formula & symmetry & theory & solar energy absorption of an opaque layer [%] \\
\hline
YPtRu$_2$Sb$_4$ & R-3m, No. 166 & ML-r2SCAN meta-GGA & 47 \\
Sr2AlSn2 & C2/m & ML-r2SCAN meta-GGA & 53 \\
Nb2VMo3Ir18 & P2/m & ML-r2SCAN meta-GGA & 34 \\
YZnGe$_2$ & Cmcm, No. 63 & ML-r2SCAN meta-GGA & 38 \\